Estimated by a model fitted to DFT

ML-predicted r2SCAN+rVV10 predicts that LiC (011) grown on Be2C (111) has an ideal work of separation of 0.7 J/m2. ML-predicted r2SCAN+rVV10 predicts that P63/mmc Nb2GaC(0001) on Fm-3m NdN(100) (remark: this method failed a lab check: work of separation) has an ideal work of separation of 2.55 J/m2. ML-predicted r2SCAN+rVV10 predicts that RuB2 (110) grown on CoPt (001) has an ideal work of separation of 4.59 J/m2. ML-predicted r2SCAN+rVV10 predicts that Gd2BiO2 (001) grown on W2B (001) has an ideal work of separation of 3.83 J/m2.